{"formula": "triclinic Tb7Zr4CoI6Br6F12", "sg": "P-1, No. 2", "xc": "ML-r2SCAN+rVV10", "CBM effective mass [m_0]": 12.0}
{"formula": "BaSr2MnFe2F12", "sg": "I4/mcm", "xc": "ML-r2SCAN+U", "CBM effective mass [m_0]": 7.1}
{"formula": "rhombohedral ZnGeSbP", "sg": "R-3, No. 148", "xc": "ML-r2SCAN+rVV10", "CBM effective mass [m_0]": 0.30}
{"formula": "rhombohedral SrPt(BO3)2", "sg": "R-3, No. 148", "xc": "ML-r2SCAN meta-GGA", "CBM effective mass [m_0]": 2.71}